Rough figures, taken from calculations and perturbed at random

[approximate HSE06] m-HfO2, W substituting for Hf paired with a V_Hf vacancy (remark: W_Hf–v_Hf(-4) may not be converged; W_Hf–v_Hf can rearrange into a lower defect): depth of the -3/-4 level below the CBM = 0.99 eV
[approximate HSE06] InGaZnO4 (space group P2/m), Al on Ga's site next to Zn on Ga's site, an ordered alloy: transition level below conduction band (0/-1) = 2.51 eV